Estimates, from a fitted model

# ML-estimated bandgap [electron volts]; ML-estimated total thermal conductivity [W m⁻¹ K⁻¹]; ML-estimated coefficient of linear thermal expansion [10⁻⁶/K]; ML-estimated highest phonon frequency [cm-1]
NaSc(TeO3)2 (Pnma, orthorhombic): 4.20, 1.59, 17.5, 785
Sr10TaC2N11: 2.10, 1.90, 13.9, 1635
RbTb2Ag3Se5: 1.71, 0.62, 15.5, 204
V6DySe8: 0.22, 2.28, 12.2, 282
SiH6Sr2O: 3.42, 1.68, 17.2, 2254
Cu2Zn0.77Cd0.23SnS4: 1.46, 3.26, 9.4, 358
K0.9Na0.1BiP2S6 (P2_1, monoclinic): 2.31, 0.81, 18.2, 567
Bi2Te1.68Se1.32: 0.23, 1.08, 14.8, 154
Sr0.2Ca0.8H2MoO5 (C2/c, monoclinic): 4.14, 2.01, 14.6, 2082
Cu0.9Ag0.1SbS2: 1.40, 1.16, 12.0, 340
Y2SnS5: 1.49, 1.50, 13.1, 359
P0.85Ta0.15PbSe3: 1.55, 0.64, 17.1, 470
K3InS3: 3.10, 1.24, 25.2, 319
Rb2Ce2Ti3O10: 2.60, 1.80, 12.4, 825
Ti2H14C2N2O19: 4.05, 1.40, 25.9, 3459
Dy3Mo(ClO2)3 (P6_3/m, hexagonal): 3.07, 1.63, 12.4, 798